These calculated values have been blurred a little, so none is exact.

The approximate PBE0 result for the (4+/3+) CTL above the VBM of a nitrogen–silicon defect pair (N_O–Si_Sc) in cubic Sc2O3 is 2.15 eV.
System: an aluminum–vacancy defect pair (Al_La–Va_O) in hexagonal La2O3 (P-3m1); functional: approximate DFT (r2SCAN); (2+/1+) CTL above the VBM: about 2.9 eV.
The short answer is that the approximate hybrid DFT (HSE06) (0/2−) CTL above the VBM for a cadmium–oxygen defect pair (Cd_Ga–O_P) in GaP is about 1.61 eV.
The (0/1−) CTL above the VBM for an aluminum–hydrogen defect pair (Al_C–H_i) in C (Fd-3m), according to approximate hybrid DFT (HSE06), is 4.13 eV.
Checked the approximate hybrid DFT (HSE06) (0/1−) CTL above the VBM for a sulfur–carbon defect pair (S_C–C_i) in 4H-SiC (remark: S_C–C_i(0) has rearranged away from the named sites; S_C–C_i(-1) has rearranged away from the named sites) and got 3.0 eV.
Next is a gallium–hafnium defect pair (Ga_Al–Hf_Al) in AlN, where approximate hybrid DFT (HSE06) puts the (1+/0) CTL above the VBM at 5.39 eV.
For a system consisting of a magnesium–vacancy defect pair (Mg_Hf–Va_O) in ordered Hf0.5Zr0.5O2 (Pc, ordered alloy), the approximate hybrid DFT (HSE06) (1−/2−) CTL above the VBM is about 4.55 eV.
This section concerns a chlorine–lanthanum defect pair (Cl_O–La_Al) in α-Al2O3 (R-3c), whose (2+/1+) CTL above the VBM in approximate hybrid DFT (HSE06) is about 0.76 eV.
For a scandium–tin defect pair (Sc_Hf–Sn_Hf) in m-HfO2, the approximate hybrid DFT (HSE06) (2+/0) CTL above the VBM is about -0.11 eV.
Modelling La on Hf's site next to interstitial Cu in monoclinic HfO2 (P21/c) with approximate DFT (r2SCAN), one finds that the (1+/0) CTL above the VBM is 2.28 eV.
Evaluating the (5+/3+) CTL above the VBM for N on O's site next to Si on La's site in hexagonal La2O3 (P-3m1) (remark: N_O–Si_La(+5) may not be converged) with approximate DFT (r2SCAN) gives 1.15 eV.
Modelling Al on Si's site next to interstitial F in alpha-quartz SiO2 (P3221) (remark: Al_Si–F_i can rearrange into a lower defect) with approximate DFT (r2SCAN), one finds that the (1−/2−) CTL above the VBM is about 2.8 eV.
Here the (1−/2−) CTL above the VBM for a zinc–vacancy defect pair (Zn_Al–Va_Al) in corundum (Al2O3) (remark: Zn_Al–v_Al can rearrange into a lower defect) is given by approximate DFT (r2SCAN) as 0.72 eV.
